Sn (100)/monolayer SnS2 | ML-r²SCAN+rVV10 with HSE06 band edges (remark: this method failed a lab check) | Schottky barrier height for electrons 0.20 eV
monolayer SnSe on As(0001) | ML-r²SCAN+rVV10 with HSE06 band edges (remark: this method failed a lab check) | Schottky barrier height for electrons 1.03 eV
V (110)/monolayer SnS2 | ML-r²SCAN+rVV10 with HSE06 band edges (remark: this method failed a lab check) | Schottky barrier height for electrons 1.04 eV
NbSe2/monolayer MoSSe (Se side down) | ML-r²SCAN+rVV10 with HSE06 band edges (remark: this method failed a lab check) | Schottky barrier height for electrons 1.73 eV
monolayer MoSSe (S side down) on Zr(10-10) | ML-r²SCAN+rVV10 with HSE06 band edges (remark: this method failed a lab check) | Schottky barrier height for electrons 0.90 eV
NbC (100)/monolayer Sb2Te3 | ML-r²SCAN+rVV10 with HSE06 band edges (remark: this method failed a lab check) | Schottky barrier height for electrons -0.37 eV
monolayer ZrS3 on IrTe2 | ML-r²SCAN+rVV10 with HSE06 band edges (remark: this method failed a lab check) | Schottky barrier height for electrons 0.43 eV
TaSe2/monolayer PtSe2 | ML-r²SCAN+rVV10 with HSE06 band edges (remark: this method failed a lab check) | Schottky barrier height for electrons 1.29 eV
Rh (111)/monolayer PtS2 | ML-r²SCAN+rVV10 with HSE06 band edges (remark: this method failed a lab check) | Schottky barrier height for electrons 1.30 eV
monolayer PtS2 on Sn(101) | ML-r²SCAN+rVV10 with HSE06 band edges (remark: this method failed a lab check) | Schottky barrier height for electrons 0.78 eV
VS2/monolayer SnSe2 | ML-r²SCAN+rVV10 with HSE06 band edges (remark: this method failed a lab check) | Schottky barrier height for electrons 0.50 eV
Ni (111)/monolayer MoSe2 | ML-r²SCAN+rVV10 with HSE06 band edges (remark: this method failed a lab check) | Schottky barrier height for electrons 0.82 eV
Fe (110)/monolayer ZrSe2 | ML-r²SCAN+rVV10 with HSE06 band edges (remark: this method failed a lab check) | Schottky barrier height for electrons 0.31 eV
AuIn2 (111)/monolayer PdS2 | ML-r²SCAN+rVV10 with HSE06 band edges (remark: this method failed a lab check) | Schottky barrier height for electrons 0.48 eV
Nb (110)/monolayer PdS2 | ML-r²SCAN+rVV10 with HSE06 band edges (remark: this method failed a lab check) | Schottky barrier height for electrons 1.27 eV
Au (111)/monolayer PtTe2 | ML-r²SCAN+rVV10 with HSE06 band edges (remark: this method failed a lab check) | Schottky barrier height for electrons 0.74 eV
monolayer MoSe2 on Zn(0001) | ML-r²SCAN+rVV10 with HSE06 band edges (remark: this method failed a lab check) | Schottky barrier height for electrons 0.57 eV
Al (111)/monolayer ZrS3 | ML-r²SCAN+rVV10 with HSE06 band edges (remark: this method failed a lab check) | Schottky barrier height for electrons 0.08 eV
RuO2 (110)/monolayer SnO | ML-r²SCAN+rVV10 with HSE06 band edges (remark: this method failed a lab check) | Schottky barrier height for electrons 2.32 eV
NbN (100)/monolayer MoSi2N4 | ML-r²SCAN+rVV10 with HSE06 band edges (remark: this method failed a lab check) | Schottky barrier height for electrons -0.15 eV
TaC (100)/monolayer MoSi2N4 | ML-r²SCAN+rVV10 with HSE06 band edges (remark: this method failed a lab check) | Schottky barrier height for electrons 0.01 eV
Ta (111)/monolayer SnS2 | ML-r²SCAN+rVV10 with HSE06 band edges (remark: this method failed a lab check) | Schottky barrier height for electrons 0.77 eV
W (111)/monolayer SnO | ML-r²SCAN+rVV10 with HSE06 band edges (remark: this method failed a lab check) | Schottky barrier height for electrons 1.89 eV
Cu (111)/monolayer ZrS2 | ML-r²SCAN+rVV10 with HSE06 band edges (remark: this method failed a lab check) | Schottky barrier height for electrons 0.33 eV